Estimates, from a fitted model

For each compound: ML-estimated elastic constant C44 [GPa]; ML-estimated atomic volume Ω [Å³/atom]
Co0.02Rh0.98, 183 13.73
Ga(SiPd)2 (I4/mmm), 47.3 15.22
Fe0.5Al0.5F3 (R-3c, rhombohedral), 59 11.86
Li0.4Mg0.6, 17.0 21.5
SiTi0.24Mo2.76 (Pm-3n), 124 14.62
EuCu, 15.6 26.7
Cr0.9Ti0.1, 95 12.42
Br1 Cl1 Sr1, 13.4 28.6
B2 Ho1 N1 Ni2, 74 10.60
F2, 1.66 15.15
Fe0.99O0.75S0.25, 48.3 11.65
Ca1 F1 I1, 13.2 25.0
Br2 Ca3 Te2, 16.0 32.4
B2 Si1 Ta5, 185 13.81
Co1 Lu1 Si5, 74 15.54
Ba1 F3 K1, 15.2 20.4